GaSb/CdS0.375Se0.0625Te0.5625 heterojunction, strained to Zn0.375Cd0.625Se (001); ML-HSE06 with spin–orbit coupling (remark: this method failed a lab check); hole barrier from the first layer into the second 1.00 eV
In0.1875Al0.8125As0.5P0.5/InAlP (37.5% In) heterojunction, strained to GaP (001); ML-HSE06 with spin–orbit coupling (remark: this method failed a lab check); hole barrier from the first layer into the second 0.21 eV
In0.1875Al0.125Ga0.6875As/ZnSe on GaAs(001); ML-HSE06 with spin–orbit coupling (remark: this method failed a lab check); hole barrier from the first layer into the second 0.93 eV
InGaAs (50% In)/In0.875Ga0.125As0.125P0.875 heterojunction, strained to InP (001); ML-HSE06 with spin–orbit coupling (remark: this method failed a lab check); hole barrier from the first layer into the second 0.35 eV